Estimates for ideal, clean interfaces

## SrAg5(0001) [P6/mmm]/TiW(111) [Fd-3m] [bcc (111)] interface
ML-estimated r2SCAN+rVV10 results
work of separation: 2.8 J/m²